- Co2TlTe2 (P63/mmc): ML-r2SCAN+rVV10 bulk modulus K 45 GPa